Estimates from a network trained on simulations.

We ran ML-r²SCAN+rVV10 on monolayer antimony telluride in contact with zinc (0001) and found that its unrelaxed work of adhesion is 0.49 J/m2.
When monolayer tin monoxide in contact with vanadium disulfide is calculated with ML-r²SCAN+rVV10, the unrelaxed work of adhesion is 0.26 J/m2.